Estimates, from a fitted model

Columns: ML-estimated a-axis length [Å]; ML-estimated volume per atom [Å³/atom]; ML-estimated enthalpy of formation [eV/atom]; ML-estimated melting temperature T_m [K]; ML-estimated indentation hardness [GPa]
As2 Au1 Dy1 (P4/nmm, #129) 3.95 20.0 -0.81 1314 2.6
Ca3 Mg2 (P4/mbm, #127) 7.5 34.2 -0.11 922 1.1
In3 N2 S8 (I-43d, #220) 10.9 22.7 -0.28 833 2.3
K2Be2.94Pd0.06Zn2F12 (P213, #198) 9.9 13.15 -3.17 917 2.7
SrB2N2 (P4/mbm) 7.0 12.63 -1.19 1881 5.4
K1 O10 Sr2 Ta3 (P4/mmm, #123) 4.01 14.23 -3.16 1936 7.8
Ga4 Os1 (I41/acd, #142) 7.2 16.74 -0.24 1156 5.3
Cs1 Ho1 Se2 (R-3m, #166) 4.22 31.8 -1.99 1735 1.6
Cu1 P1 Sn1 Zr1 (P4/nmm, #129) 3.79 17.62 -0.73 1482 4.6
Rh0.04Fe1.96O3 (R-3c, #167) 5.05 10.07 -1.70 1763 9
Cl14 Ge1 Mo6 (Pn-3, #201) 13.1 25.2 -1.07 649 1.7
Mg0.51Cr2.49O4 (Fd-3m) 7.8 10.29 -2.48 2505 15
TiNi1.4592Co0.0608Al5 (I4/mmm) 4.53 14.84 -0.49 1460 6.4
CuCo2S1.85Te2.15 (Fd-3m, #227) 9.2 18.37 -0.37 1144 3.9
Cl6 O18 Rb2 Ti1 (R-3, #148) 9.4 15.43 -0.60 476 1.5
Fe11 Y20 (R-3, #148) 8.9 24.4 -0.04 1141 2.2
Ba2FeMo0.25W0.75O6 (Fm-3m) 8.0 13.36 -2.65 1898 7.6
W0.99Nb0.01S2 (P63/mmc, #194) 3.13 17.74 -0.90 1694 6.9
K2NaMg0.013Sc0.987F6 (Fm-3m) 8.6 15.17 -3.60 1218 1.8
Sm1.98Nd0.02Ru17C1.77 (R-3m) 9.5 14.45 -0.04 2005 7.1
Pd0.96Te1.01As0.009Bi0.021 (P63/mmc) 4.55 21.3 -0.40 1123 2.2
KV3S2O12 (R-3c) 7.9 12.86 -2.11 1073 5.2
Ga2 Rh1 (P4/mmm, #123) 4.88 15.26 -0.56 1208 5.1
Ca2.64Lu1.36Bi3 (I-43d, #220) 8.2 30.7 -0.94 1611 2.1